ZnCuAg$_2$F$_6$ (space group Cm, monoclinic) by ML-HSE06 → high-frequency dielectric constant ε$_∞$ 2.69
Eu(IO$_4$)$_3$ (space group P6$_3$/m, hexagonal) by ML-PBEsol+U → high-frequency dielectric constant ε$_∞$ 3.91
Ta$_2$Al$_6$B$_3$N$_{11}$ (space group P2$_1$/c, monoclinic) by ML-HSEsol → high-frequency dielectric constant ε$_∞$ 5.85
Li$_5$TaO$_5$ (space group P1, triclinic) by ML-HSE06 → high-frequency dielectric constant ε$_∞$ 3.14
La3WO6(BO3) (space group P63) by ML-r2SCAN → optical dielectric constant calculated with r2SCAN 4.13
ScGa$_3$O$_6$ (space group Ibam, orthorhombic) by ML-r2SCAN → optical dielectric constant calculated with r2SCAN 3.95
Ba4Ge2Te5Se3 (space group P1) by ML-r2SCAN → optical dielectric constant calculated with r2SCAN 6.70
KGdCl$_4$ (space group P$\bar{1}$, triclinic) by ML-r2SCAN+rVV10 and HSE06 → high-frequency dielectric constant ε$_∞$ 2.84
MgCoSiO$_4$ (space group Imma, orthorhombic) by ML-HSE06 → high-frequency dielectric constant ε$_∞$ 3.28
Li$_2$MnUSe$_4$ (space group P2/m, monoclinic) by ML-HSE06 → high-frequency dielectric constant ε$_∞$ 6.84
Sr24TlSb7(BO3)8 (space group P-3m1) by ML-r2SCAN → optical dielectric constant calculated with r2SCAN 4.88
Ba$_2$ScTaO$_6$ (space group Fm$\bar{3}$m, cubic) by ML-HSE06 → high-frequency dielectric constant ε$_∞$ 4.28
MgBe$_2$Cu$_2$Si$_2$O$_8$ (space group I4$_1$/amd, tetragonal) by ML-HSE06 → high-frequency dielectric constant ε$_∞$ 3.14
MgZnSeS (space group R3m) by ML-HSE06 → high-frequency dielectric constant ε$_∞$ 4.82
AgMg$_4$ScS$_6$ (space group Fddd, orthorhombic) by ML-HSE06 → high-frequency dielectric constant ε$_∞$ 5.86
Mg$_8$Ni$_2$SnTe$_5$S$_7$ (space group Pnma, orthorhombic) by ML-r2SCAN → optical dielectric constant calculated with r2SCAN 7.08
Hf$_3$P$_8$PtO$_{28}$ (space group P2$_1$/c, monoclinic) by ML-r2SCAN → high-frequency dielectric constant ε$_∞$ 2.86
PaNbCu$_4$O$_8$F$_2$ (space group P2$_1$/c, monoclinic) by ML-HSE06 → high-frequency dielectric constant ε$_∞$ 4.33
CuNi$_3$Ag$_4$Mo$_4$P$_4$O$_{22}$ (space group Pm, monoclinic) by ML-HSE06, on the structure from r2SCAN+U → high-frequency dielectric constant ε$_∞$ 4.20
C$_{15}$H$_{12}$F$_2$O$_2$ (space group P$\bar{1}$, triclinic) by ML-r2SCAN and r2SCAN+rVV10 → high-frequency dielectric constant ε$_∞$ 2.87
Zn$_3$BeTe$_4$ (space group P$\bar{4}$3m, cubic) by ML-r2SCAN and r2SCAN+rVV10 → high-frequency dielectric constant ε$_∞$ 7.50
Rb$_3$SrPu$_2$O$_9$ (space group Cm, monoclinic) by ML-r2SCAN → optical dielectric constant calculated with r2SCAN 4.28
K$_2$WO$_4$ (space group I4/mmm, tetragonal) by ML-HSE06 → high-frequency dielectric constant ε$_∞$ 3.59
NaInO2 (space group I41/amd) by ML-HSE06 → high-frequency dielectric constant ε$_∞$ 3.56